Estimates for ideal, clean interfaces

ML-estimated r2SCAN+rVV10 predicts that I-4 Cu2ZnSnS4(001) on top of P4/nmm SmSF(001) has a work of separation per unit area of 0.7 J/m^2.
ML-estimated r2SCAN+rVV10 predicts that Pm-3m LaPb3(100) on top of Fm-3m K2Te(111) (remark: this method failed a lab check: work of separation) has a work of separation per unit area of 0.4 J/m^2.